# Properties predicted by machine learning

When a-Al$_{0.59}$Si$_{0.41}$O$_{1.44}$N$_{0.18}$ is calculated with ML-r2SCAN (remark: a learned potential made the glass), the formation energy is -2.79 eV/atom.

We ran ML-r²SCAN+rVV10 on the orthorhombic NiSi(111)/rutile IrO$_2$(110) interface (remark: this method failed a lab check) and found that its work of separation is 3.11 J/m².

When amorphous Sn81Si11Ni8 oxide is calculated with ML-r²SCAN+rVV10 (remark: a learned potential made the glass), the Young's modulus is 117 GPa.

We ran ML-r²SCAN+rVV10 on a V(110) coating on YPO$_4$(100) (remark: this method failed a lab check) and found that its work of separation is 1.26 J/m².

We ran ML-r²SCAN+rVV10 on the (011) surface of ZrTi2N2 [Immm] and found that its work function is 3.68 eV.

We ran ML-HSE06 on wurtz-kesterite Li$_2$ZnSnS$_4$ and found that its electronic permittivity is 4.47.

When a film of CaW on HfO$_2$ is calculated with ML-r2SCAN (remark: a learned potential made the glass), the unrelaxed work of separation is 2.76 J/m².

When P replacing Si in Si$_{12}$As$_7$ [P$\bar{4}$m2] is calculated with ML-HSE06 (remark: further charges may be stable), the transition level above valence band (+1/0) is 1.07 eV.

We ran an ML model of the study of a defect (r²SCAN+rVV10, against HSE06's band edges) on Mg replacing Zn in ordered Cd$_{0.875}$Zn$_{0.125}$Te [F$\bar{4}$3m] (remark: further charges may be stable) and found that its defect's formation energy in mid-gap, under the growth that favours it is -0.08 eV.

When CsTa₄N₇ [Pnma] is calculated with ML-r2SCAN, the electronic permittivity is 6.56.

When Mg8Mn8Si8Se7S [P1] is calculated with ML-HSEsol, the formation energy is -0.66 eV/atom.

When Ag4S5 [I-42m] is calculated with ML-r²SCAN+rVV10, the bulk modulus is 55 GPa.